Estimates only: a machine-learned model predicted what each named method would give, and no value below is a calculation or measurement. Some random noise has been added.

Estimated neutral-pair binding energy for the Mn_i defect in the first coordination shell of an interstitial B atom in germanium (estimated HSE06): 2.41 eV.
The pair dissociation energy (energy needed to split the neutral pair into isolated neutral defects) that estimated HSE06 assigns to germanium with substitutional Co on the Ge site sitting right next to Mn at an interstitial site is 1.9 eV.
Within estimated r2SCAN, the film-substrate work of separation (including relaxation, with the impurity remaining on the surface where it is more stable) for an overlayer of In(101) on ScB2(10-11) (aluminium diboride structure) with S at 1/4 monolayer coverage at the buried interface (remark: not checked against measurements) comes to 0.96 J/m2.
Estimated HSE06 | the nearest-neighbour pair of the Se vacancy and one Nb atom in an interstitial position in zinc-blende ZnSe | pair binding strength (energy by which the neutral pair lies below its separate neutral constituents) | 2.75 eV
With the estimated r2SCAN functional, the relaxed interfacial work of separation for a layer of Os(0001) on a substrate of B-ended ScB2(0001) (aluminium diboride structure) with F at 0.44 monolayer coverage sandwiched between them (remark: not checked against measurements) works out to 1.2 J/m².
What does estimated HSE06 give for the neutral-pair binding energy of a defect pair in SiGe, ordered as zinc blende (the real alloy is random) with a single Zn atom replacing Si next to the Pd_i defect? 1.62 eV.
The predicted work of adhesion (energy per area to part the interface into relaxed surfaces, leaving the impurity where the energy is lower) for Ni(001) in contact with TiO2-ended SrTiO3(001) (cubic perovskite structure) across an interface containing 13.2 atoms/nm² of N (remark: not checked against measurements), using estimated r2SCAN, is 0.3 J/m2.
This section concerns As on the Si sublattice at the junction of Pt2Si and Si(110) (remark: an idealized interface), whose segregation energy (negative when the best interface site is more stable than a site inside the semiconductor) in estimated r2SCAN is -1.15 eV.
[estimated r2SCAN] The interfacial work of separation for WSi2(001) (molybdenum disilicide structure) covered first with 3.6e14 atoms/cm² of Cl and then with In(101) (remark: not checked against measurements) is about 0.71 J/m².
For the trapping energy (energy released when the neutral cluster binds one more neutral interstitial) of the defect in Ge (Fd-3m) made by adding the B_i defect to a complex of one vacancy and one S on adjoining lattice sites, estimated HSE06 yields about 4.1 eV.
